Surrogate-model predictions

1. cubic Ge(111) on trigonal CaMg2Sb2(0001): ML-estimated r2SCAN+rVV10 work of separation 1.11 J/m²
2. La(001) on MoB2(01−12) (rhombohedral MoB2 structure): ML-estimated r2SCAN+rVV10 (remark: this method has passed no lab check, and failed one on pairs that react) work of separation 3.07 J/m²
3. cubic CoGa(110) on tetragonal Sn(101): ML-estimated r2SCAN+rVV10 work of separation 1.96 J/m²
4. 413 MAX phase AlTi4N3(0001) on orthorhombic YGe(001): ML-estimated r2SCAN+rVV10 work of separation 2.76 J/m²
5. cubic Ni3Ge(111) on tetragonal SrAu2O4(110): ML-estimated r2SCAN+rVV10 (remark: this method failed a lab check: work of separation) work of separation 2.77 J/m²
6. tetragonal Mo5Si3(110) on hexagonal Ru(0001): ML-estimated r2SCAN+rVV10 work of separation 5.15 J/m²
7. F-43m GaSb(100) on Fmmm Cs2P3(111): ML-estimated r2SCAN+rVV10 work of separation 0.48 J/m²
8. cubic Cu3TaSe4(110) on cubic CeO2(110): ML-estimated r2SCAN+rVV10 work of separation 0.84 J/m²
9. Pm-3n Nb3Ge(110) on Fm-3m PbF2(110): ML-estimated r2SCAN+rVV10 (remark: this method failed a lab check: work of separation) work of separation 2.03 J/m²
10. cubic NbO(100) on cubic CsPbBr3(100): ML-estimated r2SCAN+rVV10 (remark: this method failed a lab check: work of separation) work of separation 1.06 J/m²
11. Pm-3m SmRh(100) on Fm-3m Rh(100): ML-estimated r2SCAN+rVV10 work of separation 4.6 J/m²
12. Pnma Ni3B(001) on P-1 HfZrO4(101) [baddeleyite (-101)]: ML-estimated r2SCAN+rVV10 (remark: this method failed a lab check: work of separation) work of separation 2.3 J/m²
13. Fm-3m ZrB12(111) on P-3m1 Co2AlSi2(0001): ML-estimated r2SCAN+rVV10 work of separation 3.33 J/m²
14. cubic NiAl(110) on cubic Mo3Ga(110): ML-estimated r2SCAN+rVV10 work of separation 4.29 J/m²
15. body-centered cubic Ag3PO4(100) on tetragonal BaO2(001): ML-estimated r2SCAN+rVV10 work of separation 0.64 J/m²
16. Ag(001) on a rock salt-type VC(110) substrate: ML-estimated r2SCAN+rVV10 (remark: this method has passed no lab check, and failed one on pairs that react) work of separation 2.47 J/m²
17. cubic Cu3Au(111) on tetragonal TaRu(110): ML-estimated r2SCAN+rVV10 work of separation 3.8 J/m²
18. tetragonal Nb21S8(100) on orthorhombic IrSi(101): ML-estimated r2SCAN+rVV10 work of separation 3.61 J/m²
19. monoclinic ZnSiO3(100) on orthorhombic Sr2Si(100): ML-estimated r2SCAN+rVV10 work of separation 2.47 J/m²
20. P4/mmm NbRu(101) on P42/mnm MgTa2O6(100): ML-estimated r2SCAN+rVV10 (remark: this method failed a lab check: work of separation) work of separation 2.56 J/m²
21. rhombohedral LiPb(10-11) on tetragonal K2PtCl4(201): ML-estimated r2SCAN+rVV10 (remark: this method failed a lab check: work of separation) work of separation 0.66 J/m²
22. trigonal Ti6O(0001) on cubic Mg2Si(111): ML-estimated r2SCAN+rVV10 (remark: this method failed a lab check: work of separation) work of separation 2.14 J/m²
23. tetragonal WSi2(101) on rhombohedral Cs2O(0001): ML-estimated r2SCAN+rVV10 (remark: this method failed a lab check: work of separation) work of separation 0.73 J/m²
24. Ce(001) on a N-ended ε-Fe2N-type Ta2N(0001) substrate: ML-estimated r2SCAN+rVV10 (remark: this method has passed no lab check, and failed one on pairs that react) work of separation 3.63 J/m²
25. cubic SrHg(110) on CsCl-type VTc(110): ML-estimated r2SCAN+rVV10 work of separation 2.26 J/m²
26. cubic LuPd(110) on orthorhombic CsPbBr3(010): ML-estimated r2SCAN+rVV10 (remark: this method failed a lab check: work of separation) work of separation 1.26 J/m²
27. orthorhombic PtSi(011) on face-centered cubic Pt(111): ML-estimated r2SCAN+rVV10 work of separation 3.59 J/m²
28. P-43m Cu3NbS4(100) on P4/nmm TmOI(001): ML-estimated r2SCAN+rVV10 work of separation 0.46 J/m²
29. Fm-3m Au(100) on I4/m Ti4O5(101): ML-estimated r2SCAN+rVV10 work of separation 3.11 J/m²
30. orthorhombic SrSn(001) on tetragonal MnIr(112): ML-estimated r2SCAN+rVV10 work of separation 2.25 J/m²
31. cubic RbCl(100) on tetragonal AgLaOS(001): ML-estimated r2SCAN+rVV10 work of separation 0.59 J/m²
32. P63/mmc C(0001) on Im-3m Ta(100): ML-estimated r2SCAN+rVV10 work of separation 1.5 J/m²